Machine-learning estimates for known or invented materials (not first-principles results).

When glassy Mg₀.₇₅Zr₀.₁₅La₀.₁O₀.₁₂₆N₀.₇₁₆ is calculated with ML-r2SCAN+rVV10 (remark: a learned potential made the glass), the formation energy E_f is -1.36 eV per atom.